Values estimated by a neural network for known or invented materials (not first-principles results).

Task: estimate the ML-HSE06+SOC result for the AlAs/InGaP (In fraction 0.8125) heterojunction (substrate: GaAs(110)).
Answer: predicted energy gap of AlAs 1.95 eV

Q: What does ML-HSE06+SOC give for the InAs$_{0.375}$P$_{0.0625}$Sb$_{0.5625}$/InGaSb (In fraction 0.375) heterojunction (substrate: GaSb(001))?
A: The predicted energy gap of InAs$_{0.375}$P$_{0.0625}$Sb$_{0.5625}$ is 0.125 eV.

Task: estimate the ML-HSE06+SOC result for ZnS0.1875Te0.8125/MgS0.125Se0.625Te0.25 on GaSb(001).
Answer: predicted energy gap of ZnS$_{0.1875}$Te$_{0.8125}$ 1.67 eV

Task: estimate the ML-HSE06+SOC result for the GaPSb (Sb fraction 0.25)/Al$_{0.25}$Ga$_{0.75}$As$_{0.625}$Sb$_{0.375}$ heterojunction (substrate: In$_{0.375}$Ga$_{0.625}$As(001)).
Answer: predicted energy gap of GaP$_{0.75}$Sb$_{0.25}$ 1.08 eV

Q: What does ML-HSE06+SOC give for the AlAsSb (Sb fraction 0.0625)/GaAsSb (Sb fraction 0.25) heterojunction (substrate: GaAs(001))?
A: The predicted energy gap of AlAs$_{0.9375}$Sb$_{0.0625}$ is 1.77 eV.

Q: What does ML-HSE06+SOC give for the InAlAs (In fraction 0.5)/Ge heterojunction (substrate: GaAs(001))?
A: The predicted energy gap of In$_{0.5}$Al$_{0.5}$As is 1.51 eV.

Task: estimate the ML-HSE06+SOC result for the InGaSb (In fraction 0.125)/Al$_{0.5625}$Ga$_{0.4375}$As$_{0.4375}$Sb$_{0.5625}$ heterojunction (substrate: GaSb(001)).
Answer: predicted energy gap of In$_{0.125}$Ga$_{0.875}$Sb 0.451 eV

Q: What does ML-HSE06+SOC give for the ZnMgS (Zn fraction 0.5625)/ZnCdS (Zn fraction 0.3125) heterojunction (substrate: Zn$_{0.5625}$Mg$_{0.4375}$S(001))?
A: The predicted energy gap of Zn$_{0.5625}$Mg$_{0.4375}$S is 3.79 eV.

Q: What does ML-HSE06+SOC give for InP/GaAs0.5Sb0.5 on In0.3125Al0.6875As(001)?
A: The predicted energy gap of InP is 1.41 eV.

Task: estimate the ML-HSE06+SOC result for In0.25Al0.75N/Cd0.1875Zn0.8125O on Al0.375Ga0.625N(0001).
Answer: predicted energy gap of In$_{0.25}$Al$_{0.75}$N 3.32 eV

Task: estimate the ML-HSE06+SOC result for the InAlP (In fraction 0.6875)/GaAsSb (Sb fraction 0.625) heterojunction (substrate: GaSb(110)).
Answer: predicted energy gap of In$_{0.6875}$Al$_{0.3125}$P 0.91 eV

Q: What does ML-HSE06+SOC give for Si0.75Ge0.25/Si0.6875Ge0.3125 on InP(001)?
A: The predicted energy gap of Si$_{0.75}$Ge$_{0.25}$ is 0.392 eV.